Machine-learning estimates, not calculations

Crystal	Symmetry	System	Method	Remark	Result
silicon	-	nearest-neighbour pair of Se on the Si sublattice and the I_Si substitutional defect	ML-estimated HSE06	shallow levels aren't counted	(+3/+2) level measured from the valence band maximum 0.43 eV
wurtzite GaN	P63mc	B-on-Ga substitution paired with Cl substituting for N at nearest-neighbour distance	surrogate HSE06	shallow levels aren't counted	+2/0 charge-state transition energy above the VBM 2.94 eV